# Predictions of a model fitted to DFT for real and hypothetical materials (not first-principles results)

According to ML-r2SCAN+rVV10 with HSE06 band edges, a film of rhombohedral CuRhO2 (10-14) on zircon-type CaCrO4 (110) has a valence offset (film less substrate) of 2.09 eV.
According to ML-r2SCAN+rVV10 with HSE06 band edges, a film of orthorhombic Pb3O4 (100) on cubic PbS (110) has a valence offset (film less substrate) of -1.67 eV.
At the ML-r2SCAN+rVV10 with HSE06 band edges level, P63/mmc MgMoN2(10-12) on P4mm BaTiO3(100) shows a valence offset (film less substrate) of 3.07 eV.
At the ML-r2SCAN+rVV10 with HSE06 band edges level, a film of hexagonal ZnO (10-10) on cubic SnF3 (110), coincidence cell 2 shows a valence offset (film less substrate) of 0.01 eV.
At the ML-r2SCAN+rVV10 with HSE06 band edges level, Pnma GeSe(100) on Fd-3m Si(110) shows a valence offset (film less substrate) of -0.16 eV.
At the ML-r2SCAN+rVV10 with HSE06 band edges level, a film of orthorhombic Bi2O2S (110) on rhombohedral KLaS2 (0001) shows a valence offset (film less substrate) of 0.07 eV.
At the ML-r2SCAN+rVV10 with HSE06 band edges level, a film of cubic KMgF3 (110) on hexagonal ZnO (11-20) shows a valence offset (film less substrate) of -3.48 eV.
According to ML-r2SCAN+rVV10 with HSE06 band edges, a film of MoSi2-type OsAl2 (101) on B1 MgO (100) has a valence offset (film less substrate) of 4.07 eV.
At the ML-r2SCAN+rVV10 with HSE06 band edges level, a film of rhombohedral NaLuS2 (10-11) on hexagonal Ba4Ta2O9 (10-10) shows a valence offset (film less substrate) of 0.69 eV.
According to ML-r2SCAN+rVV10 with HSE06 band edges, a film of t-HfO2 (001) on anosovite-type Ta3N5 (110) has a valence offset (film less substrate) of -2.41 eV.
At the ML-r2SCAN+rVV10 with HSE06 band edges level, a film of tetragonal AgGaS2 (101) on defect chalcopyrite ZnAl2Se4 (001), coincidence cell 2 shows a valence offset (film less substrate) of 0.04 eV.
At the ML-r2SCAN+rVV10 with HSE06 band edges level, a film of columbite-type CaNb2O6 (110) on orthorhombic SiS2 (100) shows a valence offset (film less substrate) of -1.13 eV.
According to ML-r2SCAN+rVV10 with HSE06 band edges, a film of zinc-blende BN (100) on cubic La2O3 (110) has a valence offset (film less substrate) of 1.80 eV.
At the ML-r2SCAN+rVV10 with HSE06 band edges level, Pn-3m SiC2N4(110) on I-42d CuInSe2(110) shows a valence offset (film less substrate) of -2.10 eV.
According to ML-r2SCAN+rVV10 with HSE06 band edges, P42/mnm TiO2(101) on I41/a BaMoO4(001) has a valence offset (film less substrate) of 1.77 eV.
At the ML-r2SCAN+rVV10 with HSE06 band edges level, a film of monoclinic Ba2Bi2O5 (100) on α-CaF2 (111) shows a valence offset (film less substrate) of 4.02 eV.
According to ML-r2SCAN+rVV10 with HSE06 band edges, a film of tetragonal Si3Ge (112) [diamond structure (110)] on cubic Rb2S (110) has a valence offset (film less substrate) of 2.24 eV.
According to ML-r2SCAN+rVV10 with HSE06 band edges, a film of tetragonal BaWO4 (112) on orthorhombic PtO2 (100) has a valence offset (film less substrate) of -1.51 eV.
At the ML-r2SCAN+rVV10 with HSE06 band edges level, a film of skutterudite IrSb3 (110) on tetragonal Bi2O2Se (101), coincidence cell 2 shows a valence offset (film less substrate) of 1.41 eV.
At the ML-r2SCAN+rVV10 with HSE06 band edges level, a film of cubic BaF2 (111) on cubic AlP (111)A, coincidence cell 2 shows a valence offset (film less substrate) of -5.57 eV.
At the ML-r2SCAN+rVV10 with HSE06 band edges level, a film of tetragonal LaOCl (001) on cubic GaAs (110) shows a valence offset (film less substrate) of -2.88 eV.
According to ML-r2SCAN+rVV10 with HSE06 band edges, F-43m ErAuSn(110) on P-4m2 CdZnTe2(100) [zincblende (110)] (remark: 4f levels left out) has a valence offset (film less substrate) of 1.33 eV.
At the ML-r2SCAN+rVV10 with HSE06 band edges level, a film of tetragonal InGaP2 (112) [zincblende (110)] on orthorhombic RuAs2 (010) shows a valence offset (film less substrate) of 0.17 eV.
At the ML-r2SCAN+rVV10 with HSE06 band edges level, a film of orthorhombic Ba3P4 (110) on PbFCl-type NdSF (001) (remark: 4f levels left out) shows a valence offset (film less substrate) of 1.90 eV.
According to ML-r2SCAN+rVV10 with HSE06 band edges, a film of zircon-type HfSiO4 (110) on tetragonal AgTcO4 (001) has a valence offset (film less substrate) of -0.79 eV.
At the ML-r2SCAN+rVV10 with HSE06 band edges level, a film of cubic SrF2 (111) on monoclinic Y2GeO5 (10-1) shows a valence offset (film less substrate) of -2.24 eV.
At the ML-r2SCAN+rVV10 with HSE06 band edges level, a film of orthorhombic Rb2S3 (100) on rhombohedral LaAlO3 (0001) shows a valence offset (film less substrate) of 2.37 eV.
According to ML-r2SCAN+rVV10 with HSE06 band edges, a film of B1 LiF (100) on cubic SrTe (100) has a valence offset (film less substrate) of -5.66 eV.
According to ML-r2SCAN+rVV10 with HSE06 band edges, a film of tetragonal InGaAs2 (100) [zincblende (110)] on orthorhombic GdScO3 (100) (remark: 4f levels left out) has a valence offset (film less substrate) of 2.99 eV.
At the ML-r2SCAN+rVV10 with HSE06 band edges level, Immm CsS(011) on P63mc CdS(11-20) shows a valence offset (film less substrate) of 1.32 eV.
At the ML-r2SCAN+rVV10 with HSE06 band edges level, P3221 SiO2(01-11) on P-4m2 Ga2AsP(100) [zincblende (110)] shows a valence offset (film less substrate) of -3.59 eV.
According to ML-r2SCAN+rVV10 with HSE06 band edges, a film of cubic KCl (100) on rhombohedral MoS2 (0001) has a valence offset (film less substrate) of -1.59 eV.